Surrogate-model predictions (not first-principles results).

When the Mo(110)/1L-ZrS2 contact is calculated with ML-r2SCAN+rVV10, the rigid work of separation is 2.50 J/m². We ran ML-r2SCAN+rVV10 on the Ru(0001)/1L-TiS3 contact and found that its rigid work of separation is 3.02 J/m². When monolayer ZrNCl on NbS2 is calculated with ML-r2SCAN+rVV10, the rigid work of separation is 0.24 J/m². When the Mo(111)/1L-Bi2Se3 contact is calculated with ML-r2SCAN+rVV10, the rigid work of separation is 4.45 J/m². When monolayer BiOI on PdBi2 is calculated with ML-r2SCAN+rVV10, the rigid work of separation is 0.29 J/m². We ran ML-r2SCAN+rVV10 on the Al(110)/1L-GaS contact and found that its rigid work of separation is 0.32 J/m². We ran ML-r2SCAN+rVV10 on the Pd(111)/1L-Bi2Se3 contact and found that its rigid work of separation is 1.56 J/m². We ran ML-r2SCAN+rVV10 on the Os(0001)/1L-phosphorene contact and found that its rigid work of separation is 3.72 J/m².